Machine-learning estimates, not calculations

compound; theory; remark; work of separation [J/m2]
P2/c GdTaO4(11-1) on Fm-3m CaO(100); ML-r²SCAN+rVV10; -; 1.1
P4/mmm BaNb4O6(001) on Im-3m Li(110); ML-r²SCAN+rVV10; -; 1.8
SrUO4 (01-12) on top of K2PdCl6 (111); ML-r²SCAN+rVV10; -; 0.5
PtSb (10-10) on top of TaNi3 (100); ML-r²SCAN+rVV10; -; 2.6
Ta2C (10-10) on top of ErSb (100); ML-r²SCAN+rVV10; -; 2.9
Ca (111) on top of Ge2As2Te5 (0001); ML-r²SCAN+rVV10; this method failed a lab check: work of separation; 2.4
XeF4 (10-2) on top of CsPbCl3 (100); ML-r²SCAN+rVV10; -; 0.5
TiSb2 (101) on top of YbIn (111); ML-r²SCAN+rVV10; -; 1.7